According to ML-r2SCAN, Y in dilute solid solution in fcc Al has a heat of solution from its element of -0.7 eV.
According to ML-r2SCAN, a dilute La solute in Cr in Im-3m has a heat of solution from its element of 4.8 eV.
At the ML-r2SCAN level, Te in dilute solid solution in face-centered tetragonal In shows a heat of solution from its element of 0.0 eV.
At the ML-r2SCAN level, a dilute In solute in Re in P63/mmc shows a heat of solution from its element of 1.6 eV.
At the ML-r2SCAN level, Te in dilute solid solution in Nb in P6$_{3}$/mmc shows a heat of solution from its element of -0.6 eV.
At the ML-r2SCAN+rVV10 level, a dilute Ga solute in Sb in C2/m shows a heat of solution from its element of 0.2 eV.